Estimated by a model fitted to DFT

crystal	system	functional	result
monoclinic HfO2	Nb_Hf-Be_i pair	ML-HSE06	charge-neutral pair binding energy 0.47 eV
θ-Al2O3	substitutional Ta on the Al sublattice beside substitutional Nb on the Al sublattice	estimated HSE06	binding energy for Nb_Al(+1) + Ta_Al(+2) → Nb_Al–Ta_Al(+3) -0.72 eV
diamond cubic Si	pair made of a substitutional palladium impurity and vanadium in an interstitial position	ML-predicted HSE06	pair binding energy (positive if bound) for Pd$_{\mathrm{Si}}^{0}$ + vanadium$_{\mathrm{i}}^{+}$ → (Pd$_{\mathrm{Si}}$–vanadium$_{\mathrm{i}}$)$^{+}$ 1.26 eV
low quartz (SiO2)	nearest-neighbour pair of Be on the Si sublattice and P on the O sublattice	estimated HSE06	energy released by the reaction Be_Si(0) + P_O(+3) → Be_Si–P_O(+3) 7.79 eV